Estimated by a model fitted to DFT

- α-quartz SiO2 [P3221], Li on Si's site next to a vacancy of O: ML-HSE06 (remark: shallow levels aren't counted) double donor level (2+/+) above E_v 0.13 eV
- alpha-aluminum(III) oxide [R-3c], yttrium incorporated on the aluminum sublattice neighboring arsenic incorporated on the oxygen sublattice: ML-HSE06 (remark: shallow levels aren't counted) double donor level (2+/+) above E_v 1.94 eV